Approximate values from a learned model for possibly hypothetical materials (not first-principles results)

| compound | symmetry | theory | shear modulus G [GPa] |
|---|---|---|---|
| orthorhombic Ti3CaIr2Zn2Al | Amm2 | ML-r2SCAN | 52 |
| hexagonal Mn3Ru3ZnP4 | P-6m2 | ML-r2SCAN | 73 |